Estimates for ideal, clean interfaces

{"formula": "P4/mmm TaRu(111) on Pm-3m NiAl(110)", "xc": "ML-r2SCAN+rVV10", "work of separation [J/m²]": 4.17}
{"formula": "YSi(111) on top of K₂Te(110)", "xc": "ML-r2SCAN+rVV10", "remark": "this method failed a lab check: work of separation", "work of separation [J/m²]": 0.58}
{"formula": "I4/m Ba2CaWO6(101) on P-3m1 TiS2(0001)", "xc": "ML-r2SCAN+rVV10", "work of separation [J/m²]": 0.6}
{"formula": "Pd(110) on top of ZrGe(001)", "xc": "ML-r2SCAN+rVV10", "work of separation [J/m²]": 3.66}